Output of a DFT surrogate for real and hypothetical materials (not first-principles results):

| Crystal | Functional | Remark | Unrelaxed interfacial separation energy per unit area [J m-2] |
|---|---|---|---|
| Y3Ru on amorphous Al2O3 | ML-DFT-r2SCAN | a learned potential made the glass | 3.28 |
| Zn3Ir gate on a-Al2O3 | ML-DFT-r2SCAN | a learned potential made the glass | 1.06 |
| WZr on amorphous Al2O3 with 2 O/nm² between them | ML-DFT-r2SCAN | a learned potential made the glass | 3.16 |
| largely disordered Pt3Zr on amorphous ZrO2 | ML-DFT-r2SCAN | a learned potential made the glass | 3.49 |
| Zr3Tc on amorphous HfSiO4 | ML-DFT-r2SCAN | a learned potential made the glass | 2.61 |
| Sb3Al gate on a-ZrO2 | ML-DFT-r2SCAN | a learned potential made the glass | 1.38 |
| largely disordered ScTc on amorphous Al2O3 | ML-DFT-r2SCAN | a learned potential made the glass | 4.43 |
| InTa on amorphous HfSiO4 | ML-DFT-r2SCAN | a learned potential made the glass | 0.32 |
| Ru3Bi gate on a-SiO2 | ML-DFT-r2SCAN | a learned potential made the glass | 0.05 |
| Tl3Au gate on a-Al2O3 | ML-DFT-r2SCAN | a learned potential made the glass | 0.32 |
| NbRe gate on a-ZrO2 | ML-DFT-r2SCAN | a learned potential made the glass | 3.31 |
| crystalline NiFe gate on a-SiO2 | ML-DFT-r2SCAN | a learned potential made the glass | 0.98 |
| crystalline Mo3WN4 on amorphous HfSiO4 with 2 O/nm² between them | ML-DFT-r2SCAN | a learned potential made the glass | 1.95 |
| crystalline Ti3Os gate on a-Al2O3 | ML-DFT-r2SCAN | a learned potential made the glass | 4.05 |
| largely disordered NiV gate on a-ZrO2, with 7 O/nm² at the interface | ML-DFT-r2SCAN | a learned potential made the glass | 3.19 |
| Au3Ta on amorphous HfO2 with 4.5 O/nm² between them | ML-DFT-r2SCAN | a learned potential made the glass | 3.22 |
| Hf3Sc gate on a-HfSiO4 | ML-DFT-r2SCAN | a learned potential made the glass | 3.17 |
| crystalline Ta3WC4 gate on a-Al2O3 | ML-DFT-r2SCAN | a learned potential made the glass | 1.33 |
| crystalline PtZr gate on a-Al2O3, with 2 O/nm² at the interface | ML-DFT-r2SCAN | a learned potential made the glass | 3.43 |
| crystalline Ti3NbCr4 gate on a-HfO2, with 7 O/nm² at the interface | ML-DFT-r2SCAN | a learned potential made the glass | 3.44 |
| W3Ta gate on a-HfO2, with 4.5 O/nm² at the interface | ML-DFT-r2SCAN | a learned potential made the glass | 3.41 |
| largely disordered BaRu gate on a-ZrO2 | ML-DFT-r2SCAN | a learned potential made the glass | 3.03 |
| Os3Ni on amorphous Al2O3 | ML-DFT-r2SCAN | a learned potential made the glass | 1.66 |
| crystalline MoTiN2 gate on a-HfO2 | ML-DFT-r2SCAN | a learned potential made the glass | 1.99 |